We used a machine-learned model to estimate what the named method would give for every value below; these are not calculations or measurements. Some random noise has been added.

The value we adopt for the ML-estimated r2SCAN+rVV10 work of separation after relaxation of the interface between Ni (001) and ZrO2 (-111) (baddeleyite structure) containing 0.50 ML of chromium (remark: this method failed a lab check: a work of adhesion's change between two substrates) is 2.33 J/m².
Based on ML-estimated r²SCAN, the work of separation after relaxation for Pt3Sn (111) on AlF3 (01-12) (rhombohedral trifluoride structure) with an amount of chlorine equivalent to 1/4 ML where the two meet (remark: not checked against measurements) is estimated at 0.4 J/m².
The ML-estimated r²SCAN data give the dopant segregation energy (positive if the dopant prefers the semiconductor interior to every interface site) for the C_i defect at an interface site in the VIr3/Ge (001) stack (remark: an idealized interface) as -3.52 eV.
The ML-estimated HSE06 value of the binding energy Eb (energy cost of separating the pair) for neutral pair from neutral constituents for a sulfur-for-nitrogen substitution next to aluminum in an interstitial position in c-boron nitride is 0.21 eV.
ML-estimated r2SCAN+rVV10 predicts the relaxed adhesion energy (work per area to split the interface, minimized over which surface keeps the impurity) for a film of TiN (001) on TaN-terminated Ta2N (-12-11) (ε-Fe2N structure) with magnesium at 10.8 atoms per nm² at the interface (remark: this method has passed no lab check, and failed one on pairs that react) to be 1.4 J/m².
Using ML-estimated r²SCAN, we find that the segregation energy per atom (most stable interface position minus a position inside the semiconductor) for one titanium atom in an interstitial position at the Si (111) face beneath a layer of Ta2Co (relaxed from COD 1524529) (remark: an idealized interface) is -2.03 eV.
The ML-estimated HSE06 functional places the binding energy (neutral pair from neutral constituents, positive means attraction) for La on Ge's site next to P on Si's site in zinc-blende SiGe (F-43m, an ordered alloy) at about 1.8 eV.
Turning to an interface between PtSi (MnP type) and Ge (111) containing the C_i defect (remark: an idealized interface), the ML-estimated r²SCAN minimum segregation energy (interface minus semiconductor interior, at the most favourable site) amounts to about -1.6 eV.
Going by ML-estimated HSE06, the E_b (neutral pair from neutral constituents, isolated defects minus complex) for a nearest-neighbor As_Ge–Pt_i pair in diamond-cubic Ge should be 0.3 eV.
For the incremental interstitial binding energy for diamond-cubic Ge (Fd-3m) containing the palladium interstitial attached to the vacancy-centred MgV cluster (remark: all defects neutral), the ML-estimated HSE06 value is about 2.4 eV.
